Estimates for ideal, clean interfaces

## Ru(0001) deposited on NdCd(111)
surrogate r2SCAN+rVV10 results
ideal work of separation: 3.5 J/m^2